Machine-learning estimates, not calculations

Within ML-predicted HSE06, Ga on Zr's site next to W on Zr's site in monoclinic ZrO2 (remark: shallow levels aren't counted) is found to have a -2/-3 charge-state transition energy above the VBM of 5.18 eV. Within ML-HSE06, Se occupying one N site next to the Te_O substitutional defect in orthorhombic Si2N2O is found to have a binding energy for all-neutral constituents of 0.45 eV. The F_C-S_C complex in 4H-SiC (P63mc) was studied in ML-HSE06, where its binding energy for F_C(0) + S_C(0) → F_C–S_C(0) equals 1.71 eV. Within ML-estimated HSE06, interstitial F next to interstitial Li in α-quartz SiO2 (remark: shallow levels aren't counted) is found to have a E(+1/0) − E_VBM of 0.77 eV. Within ML-predicted HSE06, the 1NN complex of the F interstitial with a vacancy on the O sublattice in bixbyite In2O3 (Ia-3) is found to have a binding energy (positive if they attract) (v_O(+2) + F_i(0) → v_O–F_i(+2)) of 0.67 eV. Nb_int carrying total charge 0 in GeO2 (rutile) was studied in surrogate HSE06, where its migration barrier equals 1.17 eV. An interstitial Cr atom with P occupying one Ge site as its nearest neighbour in zinc-blende SiGe (F-43m) (an ordered alloy) was studied in surrogate HSE06 (remark: shallow levels aren't counted), where its ε(+2/+1) − E_V equals 0.33 eV. Within ML-HSE06, the S_N-Be_i pair in wurtzite GaN (P63mc) (remark: shallow levels aren't counted) is found to have a position of the +3/+1 level above the VBM of 2.82 eV. Within surrogate HSE06, silicon at a zinc site next to a vacant indium site in InGaZnO4 (P2/m) (an ordered alloy) (remark: shallow levels aren't counted) is found to have a transition level above valence band (0/-1) of 1.08 eV. The 1NN complex of a single Hf vacancy with the Na-on-Hf substitution in monoclinic HfO2 was studied in ML-HSE06, where its binding energy (attraction positive) for Na_Hf(-1) + v_Hf(0) → Na_Hf–v_Hf(-1) equals 1.46 eV. Be occupying one C site as a nearest neighbour of an extra Li atom between lattice sites in diamond was studied in surrogate HSE06, where its binding energy for E_F pinned at the conduction band's bottom equals 2.91 eV. Within surrogate HSE06, the Mg_Y-O_i pair in cubic Y2O3 (Ia-3) (remark: shallow levels aren't counted) is found to have a transition level for -1/-3 relative to the VBM of 2.48 eV. The first-neighbour pair formed by a single As atom replacing Zn and interstitial Zn in wurtzite ZnO was studied in estimated HSE06, where its neutral complex dissociation energy equals 0.5 eV. A vanadium interstitial neighboring substitutional O on the As site in zinc-blende gallium arsenide was studied in ML-estimated HSE06 hybrid DFT (remark: shallow levels aren't counted), where its trap level E<sub>t</sub> − E<sub>v</sub> (+2/+1) equals 0.37 eV. Within surrogate HSE06, interstitial C in the first coordination shell of Ba occupying one Ga site in zinc-blende GaP (remark: shallow levels aren't counted) is found to have a transition level above valence band (-1/-2) of 2.01 eV. Within surrogate HSE06, interstitial Be next to interstitial Be in rutile SnO2 (P42/mnm) is found to have a pair binding energy at total charge +2 of -0.43 eV.